Machine-learning estimates, not calculations

## cubic MgAu(111) deposited on cubic ScSe(100)
surrogate r2SCAN+rVV10 results
work of separation (WoS): 1.23 J m⁻²

## Fm-3m NdSe(100) on I4/mmm Ba2ZrO4(001)
surrogate r2SCAN+rVV10 results
remark: this method failed a lab check: work of separation
work of separation (WoS): 1.26 J m⁻²